Estimates from a network trained on simulations for materials that may not exist:

According to ML-DFT-r2SCAN, a (110) slab of Sr₂IrCuN (strontium iridium copper nitride) (P4/mmm) has a vacuum work function of 2.44 eV. According to ML-DFT-r2SCAN, a (101̄3) slab of ScTi₂PtN (scandium titanium platinum nitride) (P3̄m1) has a vacuum work function of 3.49 eV. According to ML-DFT-r2SCAN, a (111̄) slab of Li₃Y₈In₄Si₇Pt₇ (C2/m) has a vacuum work function of 3.49 eV. According to ML-DFT-PBEsol, a (224̄1) slab of Ti₃O (titanium oxide) (P6/mmm) has a vacuum work function of 3.73 eV. At the ML-DFT-r2SCAN level, a (510) slab of Ta₃V₇ intermetallic (C2/m) shows a vacuum work function of 4.71 eV. At the ML-DFT-PBEsol level, a (213̄0) slab of Hf₅Ge₃Si (P6₃/mcm) shows a vacuum work function of 4.33 eV. At the ML-DFT-r2SCAN level, a (112) slab of Ca₂Ag₃InGa₄ intermetallic (P4̄m2) shows a vacuum work function of 3.90 eV. At the ML-r²SCAN+rVV10 level, the (201) surface of Cr3O8 (Cmmm) shows a vacuum work function of 6.64 eV. At the ML-DFT-r2SCAN level, the (10-1) surface of YBi2 (C2/m) shows a vacuum work function of 4.16 eV. At the ML-DFT-r2SCAN level, the (100) surface of Co3BiAl2 (P4/mmm) shows a vacuum work function of 4.23 eV. At the ML-DFT-r2SCAN level, the (10-10) surface of Zr2Ru3Si (P63/mmc) shows a vacuum work function of 4.02 eV. At the ML-DFT-r2SCAN level, the (310) surface of Sr5Si2Bi (I4/mcm) shows a vacuum work function of 2.66 eV. According to ML-r²SCAN+rVV10, the (010) surface of InHf3Se2S3 (P212121) has a vacuum work function of 3.98 eV. According to ML-DFT-r2SCAN, a (221) slab of NiCuGa₄ intermetallic (P4/mmm) has a vacuum work function of 4.44 eV. At the ML-DFT-r2SCAN level, a (113) slab of MgZr₃C₂N₂ (P4̄m2) shows a vacuum work function of 3.48 eV. At the ML-DFT-r2SCAN level, a (0001) slab of Cu₄ZnO₃ (copper zinc oxide) (P6₃/mmc) shows a vacuum work function of 5.04 eV. At the ML-DFT-r2SCAN level, a (110) slab of Sc₃AlGe₂ (scandium aluminum germanide) (Immm) shows a vacuum work function of 3.93 eV. According to ML-DFT-r2SCAN, a (201̄) slab of Sc₅O₂N₃ (C2/m) has a vacuum work function of 1.92 eV. At the ML-DFT-r2SCAN level, a (0001) slab of Sc₄TiP₅ (scandium titanium phosphide) (P6₃/mmc) shows a vacuum work function of 3.74 eV. According to ML-DFT-r2SCAN, a (001) slab of Ti₂₅Se₁₆ (titanium selenide) (Pm) has a vacuum work function of 3.85 eV. At the ML-DFT-r2SCAN level, the (111) surface of La2CuGa7 (P4mm) shows a vacuum work function of 3.91 eV. At the ML-DFT-r2SCAN level, a (202̄1) slab of Er₃P₉Pd₃Pt₄ (P6₃/mmc) shows a vacuum work function of 4.62 eV. At the ML-DFT-r2SCAN level, a (101) slab of AgAl₄ intermetallic (I4/mmm) shows a vacuum work function of 4.17 eV. According to ML-DFT-r2SCAN, a (213̄1) slab of Nb₂P (niobium phosphide) (R3m) has a vacuum work function of 3.96 eV.